crystal  symmetry  system  method  adsorption energy of NH3 by HSE06 [eV]
Ba2Pd2Pb  P4/mbm  (201) surface  an ML model of the study of adsorption in HSE06 (starting from r2SCAN's structures)  -0.53